Estimates, from a fitted model

For each compound: ML-estimated shear modulus [GPa]; ML-estimated formation enthalpy [eV/atom]; ML-estimated highest zone-centre phonon frequency [cm⁻¹]; ML-estimated characteristic Debye temperature [kelvin]
Ti3Si0.4Ge0.6C2 (P63/mmc) | 130, -0.90, 686, 730
Ti0.708Cr0.112Ir0.177O0.0018 | 58, -0.40, 346, 360
InAl2C10BrO10 | 11, -1.09, 2203, 290
Li0.07Ni0.93 | 80, -0.03, 336, 460
CaNb2C | 58, -0.40, 639, 370
BaCuNiP2O8 | 38, -2.37, 1199, 400
Ho2BaFe2O7 | 72, -2.94, 681, 430
Si3Ni2O8 | 73, -2.53, 1065, 660